Surrogate-model predictions

At the ML-estimated HSE06 level, the vanadium interstitial neighboring a hafnium atom occupying a titanium lattice site in rutile TiO<sub>2</sub> shows a pairing energy for Hf<sub>Ti</sub>[0] + vanadium<sub>i</sub>[0] -> (Hf<sub>Ti</sub>-vanadium<sub>i</sub>)[0] (positive = bound) of 0.06 eV. According to surrogate HSE06, a single Co interstitial in the first coordination shell of a single H interstitial in zinc-blende GaP has a binding energy for Co_i(+1) + H_i(+1) → Co_i–H_i(+2) of -0.14 eV. According to ML-predicted HSE06, the W_Si-O_i complex in 4H-SiC (space group P63mc) has a pair binding energy at total charge +1 of 0.8 eV. At the ML-estimated HSE06 level, the Al_Ga-Si_N pair in wurtzite GaN (space group P63mc) shows a complex binding energy with E_F at the conduction band's bottom of -0.22 eV. According to ML-estimated HSE06, F on Si's site next to Zn on Si's site in diamond cubic Si (space group Fd-3m) has a binding energy of the pair in charge state -1 of 2.55 eV. At the ML-HSE06 level, the Se_O-V_O pair in m-HfO2 shows a binding energy (positive if they attract) (between neutral defects) of 0.66 eV. According to estimated HSE06, Cl on the N site next to interstitial H in orthorhombic Si2N2O has a binding energy for all-neutral constituents of 2.09 eV. According to ML-predicted HSE06, the Be-on-Mo substitution next to substitutional Cu on the Mo site in 2H-MoS2 has a binding energy (positive if they attract) (Fermi level at the valence band's top) of 1.01 eV. At the surrogate HSE06 level, a P atom occupying a La site beside a F_O substitution in hexagonal La2O3 shows a binding energy (attraction positive) for F_O(0) + P_La(-3) → F_O–P_La(-3) of 0.89 eV. At the surrogate HSE06 level, a single Sb atom replacing Ga immediately neighbouring one Si atom in place of a host O atom in beta-Ga2O3 shows an association energy for Sb_Ga(+2) + Si_O(0) → Sb_Ga–Si_O(+2) of 0.72 eV. At the ML-predicted HSE06 level, the In_Ge-V_Ge pair in SiGe, ordered as zinc blende (the real alloy is random) shows an equilibrium binding energy at the valence band's top of 0.82 eV. According to ML-predicted HSE06, Al substituting for Zr immediately neighbouring a single Be atom replacing Zr in monoclinic ZrO2 (space group P21/c) has a complex binding energy, Al_Zr(+1) + Be_Zr(+1) → Al_Zr–Be_Zr(+2) of 1.29 eV. At the ML-estimated HSE06 level, the first-neighbour pair formed by Na occupying one Zr site and Sc substituting for Si in ZrSiO4 (space group I41/amd) shows a binding energy at E_F = mid-gap of -0.94 eV. According to estimated HSE06, a single Cl atom replacing O adjacent to the Br-on-O substitution in zircon-type HfSiO4 has an energy lowering upon pairing, Br_O(-1) + Cl_O(-1) → Br_O–Cl_O(-2) of 0.24 eV. According to estimated HSE06, Be on Al's site next to Ti on Al's site in α-Al2O3 has a neutral complex dissociation energy of 3.66 eV. At the ML-predicted HSE06 level, Ti in place of one Hf atom beside Ta replacing a Hf atom in HfZrO4 (space group Pc) (an ordered alloy) shows an energy lowering upon pairing, Ta_Hf(+1) + Ti_Hf(-1) → Ta_Hf–Ti_Hf(0) of 0.28 eV.